Q: What does ML-r²SCAN+rVV10 give for a neutral vacancy on the cadmium sublattice in Be3ZnCd3Te5Se2 [P-1, #2] (Cd-rich)?
A: The defect formation enthalpy ΔH_f is 2.47 eV.

Task: estimate the ML-HSE06 result for AcFeF6 [R-3].
Answer: clamped-ion dielectric permittivity ε(∞) 2.40

Q: What does an ML model of a dielectric-dependent hybrid + spin-orbit coupling give for KTaO3/SrSn0.5Ti0.5O3 on KNbO3(001) (remark: this method failed a lab check)?
A: The VBO (first layer relative to the second layer) is 0.11 eV.

Task: estimate the ML-r²SCAN+rVV10 with HSE06 band edges result for the Cu2SiS3 (010) [Cc]/AlP (110) [F-43m] heterojunction.
Answer: VBO (film relative to the substrate) 0.66 eV